A (01-12)-oriented surface of rhombohedral ScAlCr₂S₆ (R3, No. 146) was studied in ML-r²SCAN, where its surface energy equals 0.70 J/m².

An isolated Ru solute atom in monoclinic Sc (C2/m, No. 12) was studied in ML-r²SCAN+rVV10, where its heat of solution from its element equals -0.68 eV.

Within ML-HSE06 + spin-orbit coupling, the In₀.₂₅Ga₀.₇₅As₀.₆₈₇₅Sb₀.₃₁₂₅/In₀.₂₅Al₀.₆₈₇₅Ga₀.₀₆₂₅As₀.₈₇₅P₀.₁₂₅ interface (substrate: InP(001)) (remark: this method failed a lab check) is found to have an electron barrier from the first layer into the second of 0.56 eV.

The (100) surface of NbO(PO4) (Cmc21) was studied in ML-r²SCAN, where its ionization potential equals 8.73 eV.

amorphous Sb23Se33Te44 was studied in an ML model of a learned potential, where its density equals 5.57 g/cm³.

Within ML-HSE06+D3, trigonal SrIn₂GeSeS₅ (P3₁, No. 144) is found to have a formation energy of -0.95 eV per atom.

Within ML-r²SCAN with HSE06 band edges, a VIr₃/Si (001) Schottky contact, with segregated Li (remark: this method failed a lab check) is found to have an electron barrier of 0.61 eV.

Pmmn RuB2(110) on P-43m Cu3VSe4(110) was studied in ML-r²SCAN+rVV10 (remark: this method failed a lab check), where its work of separation equals 1.27 J/m².